# Estimates from a network trained on simulations for possibly hypothetical materials (not simulated directly)

We ran ML-r2SCAN and r2SCAN+rVV10 on CsRb₂LaCl₆ (#146) and found that its static dielectric constant is 5.63. When InGaP₂(110) contacted by Ti₂Cu₃ is calculated with ML-DFT (r2SCAN), the interface energy is -0.60 J/m². We ran ML-r2SCAN+U on Ba2Sr3LaCu3WO12 (P-1) and found that its formation energy is -2.54 eV per atom. When Nb₃AuSi₃ (#62) is calculated with ML-DFT (r2SCAN), the plasma frequency is 2.20 eV. When the InAsP (62.5% P)–In₀.₈₇₅Ga₀.₁₂₅As₀.₃₁₂₅P₀.₆₈₇₅ heterointerface, pseudomorphic on InP(001) is calculated with ML-HSE06 with spin–orbit coupling (remark: this method failed a lab check), the hole barrier from the first layer into the second is 0.07 eV. When bilayer Cr2Se is calculated with ML-r2SCAN+rVV10 (remark: this method failed a lab check), the work of separation is 0.413 J/m². When CaScNi2O5 (P4/nmm) is calculated with ML-r2SCAN+U, the predicted band gap is 0.00 eV. When glassy silicon yttrium magnesium oxynitride (Y/(Si+Y+Mg) = 0.21, Mg/(Si+Y+Mg) = 0.14, N/(N+O) = 0.26) is calculated with an ML model of a learned potential, the density is 3.27 g/cm³.